Surrogate-model predictions

estimated r2SCAN+rVV10 gives Fd-3m YPt2(110) on Pnma CaTiO3(100) (remark: this method failed a lab check: work of separation) a separation work of 1.89 J/m2.
estimated r2SCAN+rVV10 predicts that tetragonal ZnF2(101)/orthorhombic Te2SO7(010) has a separation work of 0.27 J/m2.
estimated r2SCAN+rVV10 predicts that P63/mmc NbSe2(0001) on F-43m BAs(111)A (remark: this method failed a lab check: work of separation) has a separation work of 1.67 J/m2.
estimated r2SCAN+rVV10 predicts that MoN(10−11) with a Ca(001) overlayer (remark: this method has passed no lab check, and failed one on pairs that react) has an ideal work of separation (W_sep) of 2.7 J/m2.
estimated r2SCAN+rVV10 gives cubic TbHg(100)/tetragonal BaSrTi2O6(110) [perovskite (100)] (remark: this method failed a lab check: work of separation) a separation work of 2.34 J/m2.
estimated r2SCAN+rVV10 gives cubic VN(100)/cubic Si(100) (remark: this method failed a lab check: work of separation) a separation work of 1.57 J/m2.
estimated r2SCAN+rVV10 gives tetragonal MnAl(001)/orthorhombic BiTi8O7(010) a separation work of 2.42 J/m2.
estimated r2SCAN+rVV10 predicts that P63/mcm Nb5N6(10-12) on Pmmn Cu3Ge(100) has a separation work of 1.8 J/m2.